Rough figures, taken from calculations and perturbed at random.

Entry for P on Ge's site next to Y on Ge's site in α-quartz GeO2 (P3121) (remark: Y_Ge can rearrange into a lower defect): approximate r2SCAN Eb (positive = bound) for P_Ge^1+ + Y_Ge^1- ⇌ (P_Ge–Y_Ge)^0 = 1.05 eV.
For the lowest calculated energy vs. the NN pair (charge +1, separation 4.28 Å) of F on O's site next to Ti on Hf's site in monoclinic HfO2 (P21/c), approximate r2SCAN yields 0.07 eV.
The predicted VBM of the bottom layer relative to the top layer for In2Se3-oct on GeBi2Te4 (remark: unreliable, as it has next to no gap; this method failed a lab check: barrier for holes), using approximate r2SCAN+rVV10 with HSE06 band edges, is about 1.04 eV.
Density functional theory with approximate r2SCAN puts the mean segregation energy ΔE_seg per point defect for the W Σ9(114) GB with interstitial B at site 1 at -4.10 eV.
If approximate r2SCAN+rVV10 is used for R-3m SrSn2As2(0001) on P63/mmc SrIn2P2(0001) (remark: this method failed a lab check: work of separation), the resulting work of separation (WoS) is 1.27 J/m2.
We report the approximate HSE06+SOC VBM of the first layer relative to the second layer for AlSb/InGaSb (In content 37.5%), coherently strained to (001)-oriented Al0.3125Ga0.6875Sb as -0.4 eV.
The approximate r2SCAN value of the upper limit of the migration energy for three-dimensional diffusion for Sn interstitial migration in zircon-type HfSiO4 (neutral) (remark: The lowest form's or the saddle's largest moves, in the smaller cell and then in HSE06, add up to over 0.8 Å, so HSE06's value is less sure) is 1.5 eV.
Our approximate r2SCAN+rVV10 with HSE06 band edges estimate of the Schottky barrier Φp for P4/mmm TiAl(110) on Pnma CaZrO3(010) (remark: this method failed a lab check: a barrier's change between two metals on one substrate) is about 4.8 eV.
[approximate r2SCAN+rVV10 with HSE06 band edges] The CBM of the film relative to the substrate for orthorhombic CaH2(011) on top of cubic La2O3(110) is 0.38 eV.
Approximate r2SCAN CBM of In0.5Al0.5As relative to InP for the interface of In0.5Al0.5As on InP(001): about 0.35 eV.
For reference, the approximate r2SCAN (2+/1+) charge transition level above the VBM for the Si_Hf–V_Hf complex in hafnon (HfSiO4) (remark: the host may rearrange around Si_Hf–v_Hf(+2); the host may rearrange around Si_Hf–v_Hf(+1)) is about 0.0 eV.
The predicted ideal work of separation (unrelaxed) for monolayer WSe2 on Sn(100), using approximate r2SCAN+rVV10, is about 0.7 J/m2.
With approximate r2SCAN+rVV10 with HSE06 band edges, the VBM of the bottom layer relative to the top layer for a SrFI/BiBrTe van der Waals heterostructure (remark: this method failed a lab check: barrier for holes) is about 1.31 eV.
Evaluating the upper-bound estimate of the (1 0 0) in-plane migration energy barrier for Cu interstitial migration in orthorhombic Si2N2O (neutral, unpaired electrons: 1) with approximate r2SCAN gives about 3.0 eV.
When N on As's site next to Zn on Ga's site in zinc-blende GaAs (F-43m) is treated with approximate HSE06, the Eb (positive = bound) for N_As^0 + Zn_Ga^1- ⇌ (N_As–Zn_Ga)^1- is 0.24 eV.
